{"compound": "Sr5CN2O4", "space_group": "Pmm2", "method": "ML-r2SCAN shifted to the HSE06 gap", "Abbe number V_d": 21.7}
{"compound": "YAuAl₂", "space_group": "#63", "method": "ML-r2SCAN", "interband contribution to ε_2 at 2 eV": 26.1}
{"compound": "C₁₄H₉Cl₂NO", "space_group": "#4", "method": "ML-r2SCAN+rVV10", "minimum lattice thermal conductivity κ_min [W/m·K]": 0.795}
{"compound": "Sr₃FC₆", "space_group": "#36", "method": "ML-r2SCAN", "product of resistivity and electron mean free path along the least favourable axis [×10⁻¹⁶ Ω m²]": 163}